Machine-learning estimates, not calculations

{"formula": "wurtzite AlN", "case": "interstitial H next to interstitial Li", "xc": "ML-estimated HSE06", "binding energy with the Fermi level at mid-gap [eV]": 0.11}
{"formula": "rutile GeO2", "case": "Cu_i interstitial next to a Ge interstitial", "xc": "ML-estimated HSE06", "remark": "shallow levels aren't counted", "energy of the +5/+3 transition above the valence band top [eV]": 1.8}